Estimates, from a fitted model

Table. ML-estimated melting point T_m [K].
SrB2Te4 = 1000
CaHPb = 1000
Mg2GeS4 = 1400
Rb2PtSe2 = 1100
MgGa2Cl8 = 450
CaAg3Cl5 = 750
CsMgF3 = 1100
cubic NdMn13 (Fm-3c) = 1500
ZnGeO3 = 1600
Al4GaAgTe8 = 1200
Ca2ZnSi2Te7 = 1100
hexagonal HoSb2 (P6/mmm) = 1600
ZnGaCrTe4 = 1100
Tb6Y2Tl6Rh3 = 1400
CuAlSnSe4 = 1200
RbGaF4 = 1000
K2HgH4 = 550
CClSb = 530
KBaI3 = 840
KGeI3 = 630
Rb3PrBr6 = 970
OF = 110
FBr = 250
GdBe3P3 = 1900